# A fitted model's guesses (not first-principles results)

At the ML-r2SCAN level, C1 Ge5 In4 Mn3 [P-1] shows a second-order elastic constant C33 of 110 GPa.
At the ML-r2SCAN level, BaSiB2S6 [P1] shows a second-order elastic constant C33 of 99 GPa.
According to ML-r2SCAN, Bi2 Sc6 Se3 Te1 [C2/m] has a second-order elastic constant C33 of 120 GPa.
At the ML-r2SCAN+rVV10 level, Ag4 K12 O9 S3 [P4_2/m] shows a second-order elastic constant C33 of 63 GPa.
At the ML-r2SCAN+rVV10 level, Co1 H3 N5 O3 [P2_1/c] shows a second-order elastic constant C33 of 65 GPa.
At the ML-r2SCAN level, In3 La5 Sb1 [P6_3/mcm] shows a second-order elastic constant C33 of 68 GPa.
According to ML-r2SCAN, ZrRh2Ag5 [I4/mmm] has a second-order elastic constant C33 of 174 GPa.
At the ML-r2SCAN level, B4 La2 Mo1 Ti3 [Amm2] shows a second-order elastic constant C33 of 161 GPa.
According to ML-r2SCAN, Au2 Mg1 Sb1 Sr1 [Cm] has a second-order elastic constant C33 of 87 GPa.
At the ML-r2SCAN level, Mg3 Ni2 Pt4 Sc2 Sr4 [R3m] shows a second-order elastic constant C33 of 77 GPa.
At the ML-r2SCAN level, Mn9 Pt4 Sr12 Zn3 [Pmc2_1] shows a second-order elastic constant C33 of 57 GPa.
At the ML-r2SCAN level, Mg1 Pd3 Pt7 Ti2 V1 [P2_1/m] shows a second-order elastic constant C33 of 317 GPa.
At the ML-r2SCAN level, Au2InSb [Amm2] shows a second-order elastic constant C33 of 117 GPa.
According to ML-r2SCAN, B1 Cl1 N2 Sr2 [Pnma] has a second-order elastic constant C33 of 78 GPa.
At the ML-r2SCAN level, MgRh6SiAs3 [P-6m2] shows a second-order elastic constant C33 of 266 GPa.
At the ML-r2SCAN level, Ca3 Ir1 Mg1 O6 [R-3c] shows a second-order elastic constant C33 of 274 GPa.